GaSb/CdSe<sub>0.875</sub>Te<sub>0.125</sub>, pseudomorphic on GaSb(001)
functional: ML-HSE06 with spin–orbit coupling
remark: this method failed a lab check
hole barrier from the first layer into the second: 1.23 eV